ML estimates for known or invented materials

trigonal SbRhSeS6 (P312), at 300 K by ML-r2SCAN+U → phonon thermal conductivity (κph) 6.5 W/m·K